Estimates from a network trained on simulations for real and hypothetical materials (not simulated directly):

Q: What does ML-DFT-r2SCAN give for the SmAcBe2O5 (001) surface in P2_1/c?
A: The surface energy is 1.21 J/m².